Estimates, from a fitted model

compound | ML-estimated average volume per atom [Å³]
Rb$_2$BaO$_4$ | 20.1
Ba$_3$SrDy$_2$N$_2$O$_{12}$ | 14.66
GdCrGe$_3$ | 18.07
Tm$_3$Sb$_2$Te$_2$ | 29.4
CeRuCd2 | 21.1
CsNaO | 21.7
Cs4Hg9 | 35.6
RbZnGe$_3$S$_3$N$_3$ | 19.24
K$_6$Ta$_{1.4}$Nb$_{2.6}$Se$_{25}$ | 28.1
MgH$_5$C$_{10}$O$_2$F$_4$ | 11.01
MnH6SO3F6 | 10.67
SrV$_2$Zn$_3$H$_2$O$_{10}$ | 11.60
ReH5V1.84Si0.16O3 | 8.49
Ba2LaSO6 | 16.01
Zr$_3$Co$_3$N | 14.43
NaBAs$_3$HO$_{10}$ (P2/c) | 12.08
Rb2KIn0.9Ce0.1F6 | 19.17
BaNa2SrV2O8 | 14.74
YAsSe$_2$O$_8$ | 13.69
MoNi5 | 11.57
Na3Zn12SbCl4O14 | 14.73
AlOF (aluminum oxyfluoride) | 9.65
NaV$_2$KO$_4$F$_4$ | 14.06
NbZnAgS$_4$ | 20.8